Machine-learning estimates, not calculations

- cubic LaRu2(100)/orthorhombic PtGe2(010) stack: estimated r²SCAN+rVV10 work of separation 2.9 J/m²